Machine-learning estimates for materials that may not exist

At the ML-r²SCAN+rVV10 level, ordered TbBiBr1.5Cl0.5O2 (Amm2, No. 38) shows a mean electron effective mass of 0.44 m_e.
At the ML-r2SCAN meta-GGA level, Sn8Ag3Sr3 (C2/m, No. 12) shows a plasma frequency of 3.51 eV.
At the ML-r²SCAN, averaged at 300 K, over all directions level, PTO (P21/m, No. 11) shows a mean hole mass of 1.43 mₑ.
At the ML-r²SCAN+rVV10 level, As2PSe6 (C2, No. 5) shows a bulk modulus of 19.4 GPa.
According to ML-r2SCAN meta-GGA, Tl in W at 400 K has a free energy of segregation to grain boundaries of -1.88 eV.
According to ML-r²SCAN with HSE06 band edges, interstitial H in HfV2O7 (Pa-3) (remark: further charges may be stable) has a transition level above valence band (+1/0) of 3.22 eV.
At the ML-r2SCAN meta-GGA level, CsCaCO3F (P-62m, No. 189) shows a predicted band gap of 5.28 eV.
According to ML-r²SCAN with HSE06 band edges, a Be/diamond (001) Schottky junction (remark: this method failed a lab check) has an electron barrier of 4.46 eV.
At the ML-r2SCAN meta-GGA level, a dilute Co solute in fcc platinum shows a heat of solution from its element of -0.65 eV.
According to ML-r2SCAN meta-GGA, Ni2MgTh6 (Cmce, No. 64) has a phonon-limited resistivity at 300 K of 121 μΩ cm.
At the ML-r²SCAN+rVV10 level, rhombohedral Y2C (0001)/hexagonal CdSe (10-10) (remark: this method failed a lab check) shows a work of separation of 1.99 J/m².
At the ML-r2SCAN meta-GGA level, Ru5Sc6As (Immm, No. 71) shows a bulk modulus of 143 GPa.
At the ML-r²SCAN+rVV10 level, a stack of two MnSb2Te4 monolayers (remark: this method failed a lab check) shows a work of separation of 0.314 J/m².
According to ML-r2SCAN meta-GGA, Er5Ta2Te2 (Cmce) has a bulk modulus of 67 GPa.
At the ML-PBEsol with spin–orbit coupling level, Bi3Y (Pm-3m, No. 221) shows a phonon-limited resistivity at 300 K of 38.2 μΩ cm.
At the ML-r2SCAN meta-GGA level, SnBaGeO5 (C2/c, No. 15) shows an electronic permittivity by r2SCAN of 3.57.
At the ML-r²SCAN+U level, the (010) surface plane of Cr3Ca5Te2F30 (P-1, No. 2) (from the bulk band edges) shows an ionization energy of 7.35 eV.
According to ML-r²SCAN with HSE06's shift, a-Si0.57Mg0.43O0.938N0.421 (remark: a learned potential made the glass; this method failed a lab check) has a predicted Tauc gap of 5.14 eV.
At the ML-r2SCAN meta-GGA level, a dilute Mn solute in hafnium (P63/mmc, No. 194) shows a heat of solution from its element of 0.42 eV.
According to ML-r2SCAN meta-GGA, amorphous Si56Ta32Ti12 oxide (remark: a learned potential made the glass) has a predicted gap with tail states of 3.66 eV.
According to ML-r²SCAN with HSE06 band edges, a HfN/diamond (111) Schottky junction (remark: this method failed a lab check) has an electron barrier of 4.41 eV.
According to ML-r²SCAN0, TiAcKO4 (P1, No. 1) (remark: without LO-TO splitting) has a highest zone-center phonon frequency of 811 cm-1.
According to ML-DFT (PBEsol), In2Hf3N2 (P-3m1, No. 164) has a formation energy of -1.16 eV/atom.
According to ML-r2SCAN meta-GGA, the (001) surface plane of Nb3ZrMg (Cmcm, No. 63) has a surface energy of 1.62 J/m2.